Machine-learning estimates, not calculations

estimated r2SCAN+rVV10 gives P21/c Ag2SiS3(001) on R-3m Th3N4(0001) a work of separation of 0.73 J/m².

estimated r2SCAN+rVV10 predicts that cubic BP(111)A covered by rhombohedral Y2C(0001) (remark: this method failed a lab check: work of separation) has a work of separation of 3.04 J/m².

estimated r2SCAN+rVV10 predicts that orthorhombic AlGaN2(100) [wurtzite (11-20)] covered by orthorhombic Pd2B(101) (remark: this method failed a lab check: work of separation) has a work of separation of 2.14 J/m².

estimated r2SCAN+rVV10 gives rhombohedral MgB9N(0001) covered by cubic Pd3Sn(111) (remark: this method failed a lab check: work of separation) a work of separation of 3.48 J/m².

estimated r2SCAN+rVV10 gives L12 NbRh3(100) covered by cubic VH2(110) a work of separation of 3.64 J/m².

estimated r2SCAN+rVV10 predicts that face-centered cubic Ac(100) covered by TiSi2(111) (Fddd) has a work of separation of 2.29 J/m².

estimated r2SCAN+rVV10 predicts that monoclinic MgWO4(010) covered by hexagonal Ti(0001) (remark: this method failed a lab check: work of separation) has a work of separation of 2.93 J/m².

estimated r2SCAN+rVV10 gives cubic ZnSe(110) covered by rhombohedral KTbS2(0001) a work of separation of 0.24 J/m².

estimated r2SCAN+rVV10 gives β-ZrMo2O8(001) covered by orthorhombic LaRh(010) (remark: this method failed a lab check: work of separation) a work of separation of 1.8 J/m².

estimated r2SCAN+rVV10 predicts that ilmenite-type CaSnO3(0001) covered by hexagonal K3As(0001) has a work of separation of 1.32 J/m².

estimated r2SCAN+rVV10 predicts that Fe(110) in contact with antifluorite-structured Na2O(111) (remark: this method failed a lab check: a work of adhesion's change between two substrates) has a work of separation of 0.58 J/m².

estimated r2SCAN+rVV10 predicts that cubic TaIr3(111) covered by orthorhombic CuSe2(010) has a work of separation of 2.27 J/m².

estimated r2SCAN+rVV10 gives orthorhombic ScGe(010) covered by hexagonal Pt2Si3(10-10) a work of separation of 2.24 J/m².

estimated r2SCAN+rVV10 gives trigonal Ag2BaS2(0001) covered by hexagonal NdGa2(0001) (remark: this method failed a lab check: work of separation) a work of separation of 1.95 J/m².

estimated r2SCAN+rVV10 gives cubic CdTe(110) covered by orthorhombic La3TaO7(001) a work of separation of 0.54 J/m².

estimated r2SCAN+rVV10 predicts that orthorhombic KO(110) covered by cubic ZrC(100) (remark: this method failed a lab check: work of separation) has a work of separation of 0.8 J/m².

estimated r2SCAN+rVV10 gives body-centered cubic Na(100) covered by tetragonal MnGa(001) a work of separation of 1.29 J/m².

estimated r2SCAN+rVV10 predicts that rhombohedral BaSnF6(01-12) covered by cubic HfC(100) (remark: this method failed a lab check: work of separation) has a work of separation of 1.07 J/m².

estimated r2SCAN+rVV10 gives orthorhombic PdSi(101) covered by hexagonal Ti2InN(0001) a work of separation of 4.08 J/m².

estimated r2SCAN+rVV10 predicts that rhombohedral BaSnF6(11-20) covered by hexagonal Zr3Al3C5(0001) (remark: this method failed a lab check: work of separation) has a work of separation of 3.26 J/m².

estimated r2SCAN+rVV10 gives rhombohedral RbDyO2(0001) covered by tetragonal CoPt(101) (remark: this method failed a lab check: work of separation) a work of separation of 0.48 J/m².

estimated r2SCAN+rVV10 predicts that pyrite CuS2(100) covered by hexagonal BaAg5(10-10) has a work of separation of 1.84 J/m².

estimated r2SCAN+rVV10 predicts that trigonal Ta2C(01-11) covered by NiAs-type RhTe(10-11) has a work of separation of 2.59 J/m².

estimated r2SCAN+rVV10 gives tetragonal PbTiO3(100) covered by rhombohedral InGaZnO4(11-20) a work of separation of 1.94 J/m².